A fitted model's guesses for possibly hypothetical materials (not calculations).

ML-r2SCAN with HSE06 band edges run on ScNiGa2 on InAlP2(001) (remark: this method failed a lab check) finished: φBn = 0.90 eV